Calculated results with some random noise added

| compound | symmetry | system | method | remark | result |
|---|---|---|---|---|---|
| monoclinic HfO2 | P21/c | Ba on Hf's site next to Sn on Hf's site | approximate HSE06 | the host may rearrange around Ba_Hf–Sn_Hf(0); the host may rearrange around Ba_Hf(0) | binding energy for neutral defects (energy cost of separating the pair) 0.41 eV |
| GaN | - | interstitial Li next to Fe substituting for Ga | approximate HSE06 | - | binding energy for (Fe_{Ga}-Li_{i})[0] from Fe_{Ga}[−] + Li_{i}[+] (energy cost of separating the pair) 0.69 eV |